Cu₂FeIn₃ (space group P6₃/mmc) by ML-DFT (r2SCAN) => volume-specific absorption cross-section σ_abs/V of a small sphere in H₂O (400–700 nm) 11.8 μm²/μm³
Mg₄In₄Ga₃ (space group Cmmm) by ML-DFT (r2SCAN) => volume-specific absorption cross-section σ_abs/V of a small sphere in H₂O (400–700 nm) 5.69 μm²/μm³
Zr₂Ir₃Al (space group Cmmm) by ML-DFT (r2SCAN) => volume-specific absorption cross-section σ_abs/V of a small sphere in H₂O (400–700 nm) 12.0 μm²/μm³
Tb₂GaGeAu₂ (space group P6₃mc) by ML-DFT (r2SCAN) => volume-specific absorption cross-section σ_abs/V of a small sphere in H₂O (400–700 nm) 16.7 μm²/μm³
PuGeTe3 (space group P-31m) by ML-r2SCAN+rVV10 => volume-specific absorption cross-section σ_abs/V of a small sphere in H₂O (400–700 nm) 10.1 μm²/μm³
CaGa3Si (space group I4mm) by ML-DFT (r2SCAN) => volume-specific absorption cross-section σ_abs/V of a small sphere in H₂O (400–700 nm) 9.3 μm²/μm³
Ba₂ZnGa₇ (space group P-4m2) by ML-DFT (r2SCAN) => volume-specific absorption cross-section σ_abs/V of a small sphere in H₂O (400–700 nm) 11.8 μm²/μm³
Pd4Rh2Ag (space group R-3m) by ML-DFT (r2SCAN) => volume-specific absorption cross-section σ_abs/V of a small sphere in H₂O (400–700 nm) 12.7 μm²/μm³
Th2Pt2Sn (space group P4/mbm) by ML-DFT (r2SCAN) => volume-specific absorption cross-section σ_abs/V of a small sphere in H₂O (400–700 nm) 14.9 μm²/μm³
LaMgWAg (space group F-43m) by ML-DFT (r2SCAN) => volume-specific absorption cross-section σ_abs/V of a small sphere in H₂O (400–700 nm) 17.4 μm²/μm³
Sr2MnZn14Pd4Pt (space group Pmc21) by ML-DFT (r2SCAN) => volume-specific absorption cross-section σ_abs/V of a small sphere in H₂O (400–700 nm) 19.9 μm²/μm³
Sr₄Ni₃Si (space group Pmm2) by ML-DFT (r2SCAN) => volume-specific absorption cross-section σ_abs/V of a small sphere in H₂O (400–700 nm) 24.4 μm²/μm³
Ba4NAs2 (space group I-42d) by ML-r2SCAN+rVV10 => volume-specific absorption cross-section σ_abs/V of a small sphere in H₂O (400–700 nm) 6.40 μm²/μm³
LaYZnGe₄Ru₅ (space group P-3m1) by ML-DFT (r2SCAN) => volume-specific absorption cross-section σ_abs/V of a small sphere in H₂O (400–700 nm) 15.8 μm²/μm³
La₄AlZn₃ (space group Pmm2) by ML-DFT (r2SCAN) => volume-specific absorption cross-section σ_abs/V of a small sphere in H₂O (400–700 nm) 19.7 μm²/μm³
La2NiZn3 (space group R-3m) by ML-DFT (r2SCAN) => volume-specific absorption cross-section σ_abs/V of a small sphere in H₂O (400–700 nm) 16.8 μm²/μm³